These calculated values have been blurred a little, so none is exact.

For the migration energy barrier E<sub>m</sub> parallel to the (0 0 1) plane for diffusion of interstitial tantalum in tetragonal tin(II) oxide (SnO) (P4/nmm, tetragonal, tetragonal, 3+ charge state) (remark: r2SCAN's barrier changed by +0.70 eV from the smaller supercell to the larger, so it may not be converged in the cell's size), the approximate r²SCAN value is 1.67 eV.
Within the approximate HSE approximation, the migration energy (E<sub>m</sub>) parallel to [0 0 1] for diffusion of interstitial manganese in orthorhombic hafnium(IV) oxide (HfO<sub>2</sub>) (Pca2<sub>1</sub>, orthorhombic, polar orthorhombic, 3+ charge state, unpaired electrons: 4) (remark: r2SCAN's barrier changed by +0.44 eV from the smaller supercell to the larger, so it may not be converged in the cell's size) takes the value 2.4 eV.
For diffusion of interstitial bromine in zinc telluride (ZnTe) (1+ charge state) (remark: The final single points moved r2SCAN's barrier by -0.15 eV, so it depends on the k-points, or on which electronic state a run finds), the migration barrier for 3D percolation at the approximate r²SCAN level of theory is about 0.46 eV.
Approximate r²SCAN | diffusion of interstitial tin in rhombohedral yttrium oxide fluoride (YOF) (R-3m, rhombohedral, rhombohedral, neutral charge state) (remark: The r2SCAN search in the smaller supercell gave a path whose top lies 0.5 eV above this path's highest saddle in that same cell; In r2SCAN another form that isn't compact lies up to 0.6 eV below the one that the barrier counts from; In r2SCAN the search met a form with two or more host atoms on other elements' sites, 2.4 eV under the path's top; The lowest form's or the saddle's largest moves, in the smaller cell and then in HSE06, add up to over 0.8 Å, so HSE06's value is less sure) | migration energy barrier E<sub>m</sub> parallel to the (0 0 1) plane | 1.5 eV
System: diffusion of interstitial argon in gallium mononitride (GaN) (neutral charge state); functional: approximate HSE; migration energy barrier E<sub>m</sub> parallel to the (0 0 1) plane: about 1.0 eV.
According to approximate HSE, the migration barrier for 3D percolation for diffusion of interstitial bromine in cubic zinc monosulfide (ZnS) (F-43m, cubic, zinc-blende, 1+ charge state) equals 0.7 eV.
At the approximate HSE level, the migration energy barrier E<sub>m</sub> parallel to the (1 0 0) plane for diffusion of interstitial sulfur in monoclinic hafnium(IV) oxide (HfO<sub>2</sub>) (P2<sub>1</sub>/c, monoclinic, monoclinic, 2+ charge state) is 2.02 eV.
Going by approximate r²SCAN, the migration barrier for 3D percolation for diffusion of interstitial aluminum in zinc monoselenide (ZnSe) (3+ charge state) (remark: In r2SCAN a form with the displaced host atom further from the guest, or the host further rearranged, lies up to 0.2 eV below the lowest compact form) should be 1.94 eV.
The short answer is that the approximate HSE migration energy (E<sub>m</sub>) parallel to [1 2 -1] for diffusion of interstitial tungsten in rhombohedral lanthanum aluminium oxide (LaAlO<sub>3</sub>) (R-3c, rhombohedral, rhombohedral, 2+ charge state, unpaired electrons: 2) (remark: If the spin changes on the way, to 0 unpaired electrons, the barrier in r2SCAN could be as low as 1.05 eV, or lower if opposite spins part; If the spin changes on the way, to 0 unpaired electrons, the barrier in HSE06 could be as low as 1.02 eV, or lower if opposite spins part) is 1.7 eV.
Based on approximate HSE, the migration energy barrier E<sub>m</sub> parallel to the (0 0 1) plane for Ta migration by the interstitial mechanism in YOF (R-3m, rhombohedral, charge +5) (remark: In r2SCAN a form with the displaced host atom further from the guest, or the host further rearranged, lies up to 0.3 eV below the lowest compact form; In r2SCAN the search met a form with two or more host atoms on other elements' sites, 3.6 eV under the path's top; The r2SCAN search in 96 sites also met a path whose top is at only about 2.0 eV) is estimated at 4.22 eV.
Here the migration barrier for 3D percolation for migration of the Ga<sub>Al</sub>–V<sub>Al</sub> pair in rhombohedral aluminum(III) oxide (Al<sub>2</sub>O<sub>3</sub>) (R-3c, rhombohedral, corundum, 3- charge state) is given by approximate HSE as about 2.3 eV.
